Nd4Tb4Sb4P3 (P6_3mc, #186)
functional: ML-r²SCAN+rVV10
formation energy: -1.55 eV/atom

Ta12FeCu2As3 (P4/mcc)
functional: ML-r2SCAN meta-GGA
formation energy: -0.26 eV/atom

ScCoRh4Al2 (P4/mmm)
functional: ML-r2SCAN meta-GGA
formation energy: -0.88 eV/atom

Ni2In4Ca5SrN2 (I-4m2, #119)
functional: ML-r2SCAN meta-GGA
formation energy: -0.64 eV/atom

BeCu2Sb (P4/mmm, #123)
functional: ML-r2SCAN meta-GGA
formation energy: 0.19 eV/atom

CoPbCsCl5 (C2/c, #15)
functional: ML-r²SCAN+U+rVV10
formation energy: -1.46 eV/atom

RuTi3Ge4 (Pbcm, #57)
functional: ML-r²SCAN+rVV10
formation energy: -0.55 eV/atom

Ru5Cr3 (Pbam, #55)
functional: ML-r2SCAN meta-GGA
formation energy: 0.07 eV/atom